Task: estimate the ML-r²SCAN+rVV10 with HSE06 band edges result for Li on Ca's site in Ca6Bi2AsP [P21/c] (in the growth that favours it most) (remark: further charges may be stable).
Answer: formation energy with Fermi level at valence band top (charge -1) 1.69 eV

Task: estimate the ML-r²SCAN with HSE06 band edges result for interstitial H in aluminium vanadate [P-1, No. 2] (optimal growth conditions for forming the defect) (remark: further charges may be stable).
Answer: formation energy with Fermi level at valence band top (charge -1) 6.15 eV

Q: What does ML-r²SCAN with HSE06 band edges give for Si-site Se in magnesium orthosilicate [P4₁22, No. 91] (optimal growth conditions for forming the defect) (remark: further charges may be stable)?
A: The formation energy with Fermi level at valence band top (charge -1) is 8.79 eV.

Task: estimate the ML-r²SCAN with HSE06 band edges result for interstitial O in Cs3SbO3 [I-43m] (in the growth that favours it most) (remark: further charges may be stable).
Answer: formation energy with Fermi level at valence band top (charge -1) 3.32 eV